These calculated values have been blurred a little, so none is exact.

The short answer is that the approximate r²SCAN with HSE06 band edges Schottky barrier height for electrons for a ScCu contact on Ge (110) (remark: this method failed its lab check) is 0.1 eV.
Result for Pm-3m MgAg(110) on I41/amd TiO2(101) (remark: this method failed a lab check: a barrier's change between two metals on one substrate), approximate r²SCAN+rVV10 with HSE06 band edges level, Schottky barrier height for electrons: -0.75 eV.
The Schottky barrier height for electrons obtained with approximate r²SCAN+rVV10 with HSE06 band edges for a film of cubic ScB12 (100) on monoclinic AlGa3N4 (010) [wurtzite (11-20)] (remark: this method failed a lab check: a barrier's change between two metals on one substrate) is 0.94 eV.
The short answer is that the approximate r²SCAN+rVV10 with HSE06 band edges Schottky barrier height for electrons for a film of tetragonal MoO2 (100) on trigonal SrSb2O6 (10-11) (remark: this method failed a lab check: a barrier's change between two metals on one substrate) is about 1.3 eV.
The approximate r²SCAN+rVV10 with HSE06 band edges Schottky barrier height for electrons for a film of pyrite-type PdSb2 (100) on cubic BP (100) (remark: this method failed a lab check: a barrier's change between two metals on one substrate) is 1.2 eV.
For a film of tetragonal Ta2Ni (211) on rhombohedral B6P (10-11) (remark: this method failed a lab check: a barrier's change between two metals on one substrate), the approximate r²SCAN+rVV10 with HSE06 band edges Schottky barrier height for electrons is about 1.65 eV.
In approximate r²SCAN+rVV10 with HSE06 band edges, the Schottky barrier height for electrons associated with monolayer HfSe2 on Au(111) (remark: this method failed a lab check: a barrier's change between two contacts, against spectra) is about 0.21 eV.
We consider amorphous Nd0.7Al0.3O1.5 on 4H-SiC (remark: a learned potential made the glass; this method failed a lab check: barrier for electrons; 4f levels left out), for which the approximate r²SCAN with hybrid band edges electron barrier from the semiconductor into the insulator is 0.17 eV.
For Nb4N5 on Si(111) (remark: this method failed its lab check), approximate r²SCAN with HSE06 band edges gives the Schottky barrier height for electrons as about 1.0 eV.
For a system consisting of a film of monoclinic NbSb2 (20-1) on monoclinic Ta2O5 (100) (remark: this method failed a lab check: a barrier's change between two metals on one substrate), the approximate r²SCAN+rVV10 with HSE06 band edges Schottky barrier height for electrons is 1.08 eV.
For a V3Rh contact on diamond (111) (remark: this method failed its lab check), approximate r²SCAN with HSE06 band edges gives the Schottky barrier height for electrons as about 4.1 eV.
The approximate r²SCAN with HSE06 band edges result for the Schottky barrier height for electrons of an YCo5 contact on Si (100) (remark: this method failed its lab check) is about 0.47 eV.
